Surrogate-model predictions

[ML-r²SCAN] Tl2Pb2Ge2O7 [P-3m1]: estimated band gap = 3.05 eV
[ML-HSE] Mg3ZnSe4 [Cm], N on Se's site (remark: further charges may be stable): (0/1-) level relative to the valence band maximum = 0.57 eV